compound & space group & theory & remark & result \\
\hline
Al₂GeSb₂ & P4/nmm & ML-r2SCAN meta-GGA & - & estimated energy gap 0.00 eV \\
BiNiSn₄ & Cmcm & ML-r2SCAN+rVV10 & - & bulk elastic modulus 64 GPa \\
InP/CdTe₀.₁₈₇₅S₀.₈₁₂₅ heterojunction, coherently strained to (001)-oriented GaAs & - & ML-HSE06 + spin-orbit coupling & this method failed a lab check & valence band offset of InP with respect to CdS₀.₈₁₂₅Te₀.₁₈₇₅ 0.33 eV \\
InSb₀.₃₇₅As₀.₆₂₅/CdSe heterojunction, coherently strained to (110)-oriented In₀.₃₁₂₅Ga₀.₆₈₇₅As & - & ML-HSE06 + spin-orbit coupling & this method failed a lab check & valence band offset of InAs₀.₆₂₅Sb₀.₃₇₅ with respect to CdSe 1.38 eV \\
Cu₃Au(111)/Zr-ended SrZrO₃(010) & - & ML-r2SCAN+rVV10 with HSE06 band edges & - & electron injection barrier 2.17 eV \\
K(110)/AlF₃(101̄0) & - & ML-r2SCAN+rVV10 with HSE06 band edges & - & electron injection barrier 1.66 eV \\
ZnHfAsP & C2/c & ML-r2SCAN+rVV10 & - & bulk elastic modulus 99 GPa \\
RbTlSnTeS₂ & Pnma & ML-r2SCAN meta-GGA & without LO-TO splitting & highest-frequency Γ mode without LO–TO splitting 341 cm-1 \\
β-Al1.5In0.25Ga0.25O3/β-Al1.25Ga0.75O3 on β-Al0.25Ga1.75O3(010) & - & an ML model of a dielectric-dependent hybrid + spin-orbit coupling & this method failed a lab check & conduction band offset of β-Al₁.₂₅Ga₀.₇₅O₃ with respect to β-Al₁.₅In₀.₂₅Ga₀.₂₅O₃ 0.35 eV \\
amorphous Al0.7Ga0.3O1.09N0.27 on InGaP2 & - & ML-r2SCAN with hybrid band edges & a learned potential made the glass; this method failed a lab check & CBO (Al₀.₇Ga₀.₃O₁.₀₉N₀.₂₇ relative to InGaP₂) 1.17 eV \\
amorphous Ge₀.₈₆Si₀.₁₄O₂ & - & ML-r2SCAN meta-GGA & a learned potential made the glass & static k value 5.30 \\
CuAgSbO₆ & P4₂nm & ML-r2SCAN meta-GGA & - & effective mass of a hole (m*_h) 2.55 m0 \\